Estimates, from a fitted model

For each compound: ML-estimated bandgap [eV]; ML-estimated Debye temperature [K]; ML-estimated enthalpy of formation from the elements [eV per atom]; ML-estimated melting point [K]
Mo3CuFeO8, 0.9 445 -1.8 1400
Be₀.₇₅Zn₀.₂₅Re₂O₈, 3.9 271 -1.8 1000
Gd2NiTeO6, 3.3 348 -2.5 1700
SiHgTeO₅, 3.8 272 -1.7 1000
Cu(SbOS)2, 1.2 213 -0.8 890
Li₀.₀₄Na₀.₉₆AsSe₂, 1.7 189 -0.61 690
Cs₂VAgSe₄, 1.4 133 -0.9 1000
Zn0.44Cd0.56O, 2.9 350 -1.5 1600
K₀.₅Li₁.₅TeWO₆, 4.0 301 -2.0 1000
Ga₁.₂₆As₀.₇₄Te₀.₃, 1.1 294 -0.42 1200
LiCoVO₄, 2.1 520 -2.2 1300
EuSeI, 1.5 155 -1.8 1300
CsNa₀.₅₀₄Tl₀.₃₃₆Cl₃, 3.2 163 -1.8 740
Al0.14In0.86As, 0.69 253 -0.33 1200
BaZnGeS₄, 3.6 254 -1.3 1400
Ba₃La₂(PS₄)₄, 3.6 247 -1.4 1300